These calculated values have been blurred a little, so none is exact

[approximate HSE06] monoclinic ZrO2, silicon replacing a zirconium atom beside germanium at a zirconium site: energy gain upon Ge_Zr(0) + Si_Zr(0) → Ge_Zr–Si_Zr(0) = 0.31 eV